Approximate values from a learned model for real and hypothetical materials (not simulated directly):

| Compound | Space group | Theory | Plasma frequency [eV] |
|---|---|---|---|
| Ni3Ga3Mn7ScZr2 | P4/mmm, tetragonal | ML-r2SCAN | 2.48 |
| AlAg6MgBa2 | R-3m, rhombohedral | ML-r2SCAN | 3.42 |
| Ti6ZrSb | Pm-3 | ML-r2SCAN | 2.44 |
| Al5Cu3Sr2 | Ibam, orthorhombic | ML-r2SCAN | 4.40 |
| GaInZn2Mg2La2As2 | P4mm, tetragonal | ML-r2SCAN | 3.36 |
| Rh3ScSb2 | C2/m, monoclinic | ML-r²SCAN+rVV10 | 2.17 |
| MgFeMn | Pnma, orthorhombic | ML-r2SCAN | 2.87 |
| Nb2RuHf6 | P-62m, hexagonal | ML-r2SCAN | 3.30 |
| SnRh6Mg5 | Cmmm, orthorhombic | ML-r2SCAN | 5.65 |
| AuIrSc2C | P4/mmm, tetragonal | ML-r2SCAN | 4.38 |
| AgY7S5 | Cmcm, orthorhombic | ML-r2SCAN | 2.64 |
| Au2Cu2La | R-3m, rhombohedral | ML-r2SCAN | 4.93 |
| Ce4Sn5Te | I4/m, tetragonal | ML-r²SCAN+rVV10 | 1.95 |
| Au6Ni3Zn14Sr3 | P222, orthorhombic | ML-r2SCAN | 4.23 |
| Cu2ScZrSrBa | P4/nmm, tetragonal | ML-r2SCAN | 2.65 |
| FeIrBa2Si2 | P-4m2, tetragonal | ML-r2SCAN | 1.85 |
| Rh4AuSi5 | R32 | ML-r2SCAN | 3.33 |
| Zn4Mg2Ba3 | Pc, monoclinic | ML-r2SCAN | 2.51 |
| SnGa4Zn | P6/mmm, hexagonal | ML-r2SCAN | 9.11 |
| Zr12Zn3Co9Ru3W | C2/m | ML-r2SCAN | 2.10 |
| RuPd2Al6MnCa | P4/mmm, tetragonal | ML-r2SCAN | 3.97 |
| Pt2TaTi | Cmmm, orthorhombic | ML-r2SCAN | 5.67 |
| Rh2ZnSc3Y3 | I41/amd, tetragonal | ML-r2SCAN | 2.09 |
| CuAu2BaSb | I-4m2, tetragonal | ML-r²SCAN+rVV10 | 3.96 |
| Sn2P3S | Pma2, orthorhombic | ML-r2SCAN | 3.98 |
| Na3Sr4Al5 | P63/mmc | ML-r²SCAN+rVV10 | 2.03 |
| ScRh4La | F-43m, cubic | ML-r2SCAN | 3.75 |
| Au2In2V | I4/mmm, tetragonal | ML-r2SCAN | 4.40 |
| Zn2AuNi | Fm-3m, cubic | ML-r2SCAN | 8.01 |
| Pt2Co7La3 | R-3m, rhombohedral | ML-r2SCAN | 2.00 |
| Y3Ni2SnGe2Pd8Ru2 | Cmmm, orthorhombic | ML-r2SCAN | 2.80 |
| Ba5Ca9GePt | Pma2 | ML-r2SCAN | 1.26 |